Please note that all values here are machine-learned estimates of the indicated method's results, not actual calculations or measurements. Some random noise has been added.

For monolayer MoS2 with the V_S defect sitting right next to P at a site normally held by Mo, the binding energy (drop in energy from two distant neutral defects to one neutral pair) at the ML-predicted HSE06 level of theory is 3.03 eV.
Going by ML-predicted r2SCAN, the energy of segregation (dopant at the optimal interface site minus dopant in the semiconductor) for the Sn_Si substitutional defect located at the SiGe(110)/ZrGe2 boundary (remark: an idealized interface) should be -0.2 eV.
The ML-predicted HSE06 value of the attachment energy (one extra neutral interstitial joining a neutral cluster, positive if bound) for an interstitial Ni atom bound to the dopant-decorated vacancy Be3V in silicon is 1.6 eV.
The table lists the ML-predicted r2SCAN relaxed film-substrate work of separation for the Cu(111)/baddeleyite-type HfO2(111) stack with Cl at a coverage of 0.22 ML between the layers (remark: not checked against measurements) as 0.32 J/m2.
The interfacial dopant segregation energy that ML-predicted r2SCAN assigns to an interface between VGe2 (CrSi2 type) and Si(111) containing an extra Cr atom between lattice sites (remark: an idealized interface) is about -2.4 eV.
Density functional theory with ML-predicted HSE06 puts the pair dissociation energy (energy needed to split the neutral pair into isolated neutral defects) for one Cr atom in place of a host Ge atom as a nearest neighbour of a single Sb atom replacing Ge in SiGe, ordered as zinc blende (the real alloy is random) at 1.28 eV.
Note that the ML-predicted HSE06 attachment energy (one extra neutral interstitial joining a neutral cluster, positive if bound) for the complex formed when one Ru atom in an interstitial position joins a dopant-vacancy complex of composition Ge3V in silicon is 3.7 eV.
Our ML-predicted r2SCAN estimate of the work of separation after relaxation for the In(101)/4H-type SiC(11-20) interface after the addition of O at 0.42 monolayer coverage (remark: not checked against measurements) is about 2.6 J/m².
The short answer is that the ML-predicted r2SCAN interface segregation energy (lowest-energy interface site minus semiconductor bulk site) for an interstitial Na atom where W meets Ge(111) (remark: an idealized interface) is -0.71 eV.
Within ML-predicted r2SCAN, the relaxed work of separation (impurity left on the energetically preferred surface) for an interface holding Mg at a dose of 1.2e15 cm^-2 between Sn(100) and B-ended HfB2(0001) (aluminium diboride structure) (remark: not checked against measurements) comes to 1.5 J/m².
Estimated work of separation for the Pt(111)/Ta3N5(110) (pseudobrookite structure) interface with H at 0.81 monolayer coverage (remark: not checked against measurements) (ML-predicted r2SCAN): 0.5 J/m2.
For one P atom in place of a host O atom next to the Zr_i defect in hafnon, HfSiO4, ML-predicted HSE06 gives the defect-pair binding energy (all species neutral, positive for attraction) as 5.84 eV.
Our ML-predicted HSE06 estimate of the pair binding strength (energy by which the neutral pair lies below its separate neutral constituents) for a vacant Ge site immediately neighbouring a single O atom replacing Ge in SiGe, ordered as zinc blende (the real alloy is random) is 1.7 eV.
According to ML-predicted r2SCAN, the segregation energy (minimum dopant energy over interface sites minus its energy within the semiconductor) for As substituting for Si at the junction of Li (bcc) and Si(001) (remark: an idealized interface) equals -0.83 eV.
System: the 1NN complex of the Al_i defect with an extra Cu atom between lattice sites in LaAlO3; functional: ML-predicted HSE06; pair stabilization energy (energy saved by combining two neutral defects into a neutral complex): 0.2 eV.
The ML-predicted HSE06 prediction for the pair binding strength (energy by which the neutral pair lies below its separate neutral constituents) of one Al atom in an interstitial position immediately neighbouring a single Sn atom replacing Ge in SiGe, ordered as zinc blende (the real alloy is random) is about 0.43 eV.
For the pair stabilization energy (energy saved by combining two neutral defects into a neutral complex) of the Ge-on-Cd substitution next to an extra vanadium atom between lattice sites in CdTe (F-43m), ML-predicted HSE06 yields 1.91 eV.
The ML-predicted HSE06 result for the pair stabilization energy (energy saved by combining two neutral defects into a neutral complex) of monolayer MoS2 with one Bi atom in place of a host S atom sitting right next to an extra Fe atom on the monolayer is 1.4 eV.
